1L-α-In₂Se₃ (tetrahedral In down)/Nb(110) was studied in ML-r2SCAN+rVV10 with HSE06 band edges (remark: this method failed a lab check), where its n-type Schottky barrier height equals 0.49 eV.
monolayer GaTe on Cd(0001) was studied in ML-r2SCAN+rVV10 with HSE06 band edges (remark: this method failed a lab check), where its n-type Schottky barrier height equals 0.36 eV.
1L-HfS₂/Cu(100) was studied in ML-r2SCAN+rVV10 with HSE06 band edges (remark: this method failed a lab check), where its n-type Schottky barrier height equals 0.29 eV.
1L-GaTe/Ta₂Se was studied in ML-r2SCAN+rVV10 with HSE06 band edges (remark: this method failed a lab check), where its n-type Schottky barrier height equals 0.37 eV.